Note: every value here is a machine-learned estimate of the named method's result; none was calculated or measured. Some random noise has been added.

The short answer is that the surrogate r2SCAN+rVV10 work of separation after relaxation for TiAl(101)/TaN-ended Ta2N(11-21) (ε-Fe2N structure) with Ti at an areal density of 8.8 nm^-2 between film and substrate (remark: this method has passed no lab check, and failed one on pairs that react) is 3.6 J/m².
For zinc-blende CdTe containing B on the Cd sublattice and Li on the Cd sublattice as nearest neighbours, surrogate HSE06 gives the binding energy (separated minus paired, all defects neutral) as 1.35 eV.
The binding energy of the added interstitial for the defect in Ge made by adding an interstitial Pt atom to a vacant site bordered by three Si in substitutional positions (remark: all defects neutral), according to surrogate HSE06, is 5.21 eV.
Next is the F_i defect located at the Si(001)/TaPt2 boundary (remark: an idealized interface), where surrogate r2SCAN puts the segregation energy (best interface site versus semiconductor bulk, negative values favour pile-up) at -1.9 eV.
Here the segregation energy per dopant atom for one Mg atom in place of a host Si atom at the amorphous B0.9Hf0.1O1.55/Si(001) interface (remark: an idealized interface; a learned potential made the glass) is given by surrogate r2SCAN as -1.29 eV.
For the segregation energy per atom (most stable interface position minus a position inside the semiconductor) for Se substituting for Si at the Be/SiGe(001) interface (remark: an idealized interface), the surrogate r2SCAN value is -2.1 eV.
As for a defect pair in SrTiO3 (I4/mcm) with Au occupying one Sr site next to W on the Ti sublattice (remark: all defects neutral), the binding energy with surrogate HSE06 comes out at 1.3 eV.
Surrogate HSE06 | a defect pair in SiGe with a vacant Si site next to the Ni-on-Ge substitution (remark: all defects neutral) | pairwise binding energy | 2.0 eV
Within the surrogate r2SCAN approximation, the interfacial work of separation for the Cd(0001)-on-β-gallia-type Al2O3(100) interface carrying 6.1e14 N atoms per square centimetre (remark: not checked against measurements) takes the value 0.2 J/m2.
The entry for SiC (F-43m) with an empty C lattice site sitting right next to Li substituting for Si records the surrogate HSE06 pair binding strength (energy by which the neutral pair lies below its separate neutral constituents) as 4.5 eV.
This section concerns the 1NN complex of Bi substituting for O with Ta substituting for Al in θ-Al2O3, whose pair binding energy (energy of the isolated neutral defects minus that of the neutral pair) in surrogate HSE06 is 2.9 eV.
